Learned estimates of DFT results for materials that may not exist (not simulated directly).

According to ML-r²SCAN+rVV10 and r²SCAN, Ag1 Ba1 S3 Sc1 (P21/m) has a polaron binding energy for electrons of 56 meV.

At the ML-r2SCAN level, In1 Nb3 O9 (C2) shows a polaron binding energy for electrons of 202 meV.

At the ML-r2SCAN level, Ba2 Br1 F7 Zn2 (P21/m) shows a polaron binding energy for electrons of 152 meV.

According to ML-r2SCAN, Mg3 O12 Sr1 Ti4 (Pm) has a polaron binding energy for electrons of 265 meV.

At the ML-r2SCAN level, Cl2 O3 Si2 (R-3) shows a polaron binding energy for electrons of 132 meV.

At the ML-r2SCAN level, In1 K1 S2 (Pna21) shows a polaron binding energy for electrons of 43 meV.

At the ML-r2SCAN level, Cs2 Se3 Zr1 (C2/m) shows a polaron binding energy for electrons of 87 meV.

At the ML-r2SCAN level, Ca2ScSbO6 (P21/c) shows a polaron binding energy for electrons of 181 meV.